Estimates only: a machine-learned model predicted what each named method would give, and no value below is a calculation or measurement. Some random noise has been added.

Q: What is the estimated DFT (r2SCAN) interface segregation energy (lowest-energy interface site minus semiconductor bulk site) for an interstitial B atom at an interface site in the Pd5In3/Ge(001) stack (remark: an idealized interface)? A: -2.0 eV.
The estimated DFT (r2SCAN) result for the segregation energy per dopant atom of the La3In/SiGe(110) heterointerface hosting a single Al atom replacing Si (remark: an idealized interface) is about -0.9 eV.
For N substituting for Si at the RuO2/Si(110) interface (remark: an idealized interface), the segregation energy (negative when the best interface site is more stable than a site inside the semiconductor) at the estimated DFT (r2SCAN) level of theory is -3.6 eV.
When interstitial Pt at the VGe2 (CrSi2 type)/Ge(110) interface (remark: an idealized interface) is treated with estimated DFT (r2SCAN), the segregation energy per dopant atom is -2.0 eV.
For interstitial Cl at the amorphous Al2Si2O7/Ge(001) interface (remark: an idealized interface; a learned potential made the glass), the segregation energy at the estimated DFT (r2SCAN) level of theory is -2.12 eV.
Estimated DFT (r2SCAN) | the Al interstitial in the interfacial region of YZn3/Si(110) (remark: an idealized interface) | interface segregation energy (referenced to the dopant inside the semiconductor, negative if the best interface site attracts it) | about -2.0 eV
If you need the segregation energy (final minus initial energy as the dopant leaves the semiconductor interior for the best interface site) for Bi substituting for Si at the buried interface of La3In-covered Si(001) (remark: an idealized interface), estimated DFT (r2SCAN) gives -1.7 eV.
The segregation energy (dopant energy at the best interface site minus that inside the semiconductor) obtained with estimated DFT (r2SCAN) for a single As atom replacing Ge at the interface of Ge(111) with an overlayer of Al (fcc) (remark: an idealized interface) is about -1.40 eV.
Within the estimated DFT (r2SCAN) approximation, the dopant segregation energy (best interface site relative to the semiconductor interior, negative if the interface is preferred) for N on a host lattice site at the interface of SiGe(001) with an overlayer of ZrVSi (remark: an idealized interface) takes the value -2.64 eV.
In estimated DFT (r2SCAN), the bulk-to-interface transfer energy (dopant energy at the best interface site minus that in the semiconductor) associated with an interstitial Zr atom at the interface of Tl on Ge(110) (remark: an idealized interface) is -1.80 eV.
In estimated DFT (r2SCAN), the minimum segregation energy (interface minus semiconductor interior, at the most favourable site) associated with NbN on Ge(001) with one Al atom in an interstitial position at the interface (remark: an idealized interface) is about -2.3 eV.
The segregation energy (final minus initial energy as the dopant leaves the semiconductor interior for the best interface site) obtained with estimated DFT (r2SCAN) for Ga on a host lattice site at the interface between Ga and Ge(001) (remark: an idealized interface) is 0.0 eV.
With exchange and correlation described by estimated DFT (r2SCAN), the segregation energy (minimum dopant energy over interface sites minus its energy within the semiconductor) for an interface between LaCu2 and Si(001) containing the C-on-Si substitution (remark: an idealized interface) is -1.4 eV.
In this work, the best-site segregation energy for a single Mo interstitial at the interface of NbGe2 (CrSi2 type) on Si(001) (remark: an idealized interface) at the estimated DFT (r2SCAN) level is about -2.31 eV.
